Estimated by a model fitted to DFT

[ML-r2SCAN+rVV10] hexagonal CuScO2(10-10)/trigonal SrMg2As2(0001) junction: interface separation energy = 1 J/m2
[ML-r2SCAN+rVV10] hexagonal La(0001)/body-centered cubic W(110) junction: interface separation energy = 3.2 J/m2
[ML-r2SCAN+rVV10] orthorhombic ZrGe2(021)/orthorhombic Sn2S3(101) junction (remark: this method failed a lab check: work of separation): interface separation energy = 0.6 J/m2
[ML-r2SCAN+rVV10] hexagonal SrPd5(0001)/cubic PrH2(110) junction: interface separation energy = 2.9 J/m2
[ML-r2SCAN+rVV10] orthorhombic PtGe(001)/hexagonal Zn(0001) junction: interface separation energy = 1.7 J/m2
[ML-r2SCAN+rVV10] Ga(010) on Ti2N(101) (anti-rutile structure) (remark: this method has passed no lab check, and failed one on pairs that react): work of interfacial separation per unit area = 2.6 J/m2
[ML-r2SCAN+rVV10] A15 Nb3Au(100)/defect chalcopyrite ZnIn2Se4(100) junction (remark: this method failed a lab check: work of separation): interface separation energy = 2.3 J/m2
[ML-r2SCAN+rVV10] orthorhombic perovskite YScO3(100)/cubic ZnSe(110) junction: interface separation energy = 1.2 J/m2
[ML-r2SCAN+rVV10] I4/m Ti5Te4(100) on I4/mcm Ni2B(110): interface separation energy = 1.7 J/m2
[ML-r2SCAN+rVV10] tetragonal CoPt(101)/monoclinic Al2Ge2O7(110) junction (remark: this method failed a lab check: work of separation): interface separation energy = 0.9 J/m2
[ML-r2SCAN+rVV10] tetragonal CuAl2(110)/trigonal HfSe2(0001) junction (remark: this method failed a lab check: work of separation): interface separation energy = 0.5 J/m2
[ML-r2SCAN+rVV10] pyrite CoS2(100)/cubic Mo3Ge(100) junction: interface separation energy = 3.3 J/m2